Estimated by a model fitted to DFT

compound & case & theory & remark & result \\
\hline
CuAu-I ordered InGaAs2 & Te on As's site next to interstitial Cl, an ordered alloy & estimated HSE06 & shallow levels aren't counted & E(+2/0) − E_VBM 0.1 eV \\
germanium & +1 state of Cr(Ge) diffusing via V(Ge) & ML-predicted r2SCAN & - & hopping barrier for long-range diffusion 0.92 eV \\